{"compound": "rhombohedral Ta7Mn8Si8Mo (0001)", "space_group": "#160", "method": "ML-r2SCAN meta-GGA", "tensile surface stress averaged over directions [N/m]": 1.3}
{"compound": "rhombohedral Cu4SnO6 (11-20)", "space_group": "#167", "method": "ML-r2SCAN meta-GGA", "tensile surface stress averaged over directions [N/m]": 0.2}